| compound | symmetry | method | real part ε1 of the complex permittivity for 633 nm light |
|---|---|---|---|
| La₅Cu₄P₄O₄Br₂ | I4/mmm | ML-r2SCAN | 10.3 |
| In₅Ni₅Ag₄Pd₆ | C2/m | ML-r2SCAN | -7.4 |
| LaPt₇Sn₂P₂ | I4/mmm | ML-r2SCAN | 0.1 |
| Ti₅GaB₂ | I4/mcm | ML-r2SCAN | 2.7 |
| Co₂Ir₃ | R3̄m | ML-r2SCAN | -24.5 |
| Mg2Sc3Sn | P2/m | ML-r2SCAN | -3.2 |
| Zr₂Ga₃Mo₃O₄ | I4/mmm | ML-r2SCAN | 9.3 |
| Mg8Pd2Al | Immm | ML-r2SCAN | -15.9 |
| ScGa₂Zn | F4̄3m | ML-r2SCAN | -11.4 |
| Ga₂OGe | Fmmm | ML-r2SCAN | 5.6 |
| Mn6AgSb2 | P-62m | ML-r2SCAN | 0.2 |
| Ce₄Pt₂Ga₅ | P2/m | ML-r2SCAN | -5.5 |
| Zr₂Rh₄ZnIn | P3̄m1 | ML-r2SCAN | 5.4 |
| Ce3S4 | Cmmm | ML-r2SCAN | 3.8 |
| TaVGa6CoPt3 | I4/m | ML-r2SCAN | 4.2 |
| BaSr7Mn4Cd4 | P2221 | ML-r2SCAN | -5.8 |
| Zr4SnC2In | P-6m2 | ML-r2SCAN | 1.7 |
| TiV₂Tc₂ | C2/m | ML-r2SCAN | 5.5 |
| Y₃Mg₃CuGa₂ | P6̄2m | ML-r2SCAN | -5.5 |
| BaPdIn | C2/m | ML-r2SCAN | -6.0 |
| Zr₅TiRh₆ | C2/m | ML-r2SCAN | 3.1 |
| Tm₂In₃ | P4/m | ML-r2SCAN | -2.0 |
| Zr₅TaNi₆ | F4̄3m | ML-r2SCAN | -1.2 |
| FePd6Ag | P4/mmm | ML-r2SCAN | -14.3 |